Q: What does ML-r2SCAN+U+rVV10 give for RuCrCl6 [R3, rhombohedral]?
A: The estimated band gap Eg is 0.56 eV.

Q: What does ML-r2SCAN meta-GGA give for Sr2BaS3O12 [R3, rhombohedral]?
A: The estimated band gap Eg is 6.25 eV.

Q: What does ML-r2SCAN meta-GGA give for Tm2TaCo3 [Immm] (remark: 4f levels left out)?
A: The estimated band gap Eg is 0.00 eV.

Task: estimate the ML-optB86b-vdW result for AgRu11O47I [P1, triclinic].
Answer: estimated band gap Eg 0.50 eV

Q: What does ML-r2SCAN+rVV10 give for Rb12AgBi7Au12 [C2/m]?
A: The estimated band gap Eg is 0.91 eV.

Q: What does ML-r2SCAN meta-GGA give for AgScSrS3 [Pnma, orthorhombic]?
A: The estimated band gap Eg is 1.42 eV.

Task: estimate the ML-r2SCAN meta-GGA result for GaSc2Sb [Cmcm, orthorhombic].
Answer: estimated band gap Eg 0.00 eV

Task: estimate the ML-r2SCAN meta-GGA result for Hf5Ta4Nb3V3Ru6Rh3 [Cmm2].
Answer: estimated band gap Eg 0.00 eV